Estimated by a model fitted to DFT

4H-SiC (space group P63mc), Mg on Si's site next to interstitial Na
functional: surrogate HSE06
binding energy (positive if they attract) (Fermi level at the valence band's top): 0.2 eV

wurtzite gallium nitride, hafnium dopant on a gallium site neighboring an iron interstitial defect
functional: surrogate HSE06
binding energy (positive if they attract) (Fermi level at the valence band's top): -1.07 eV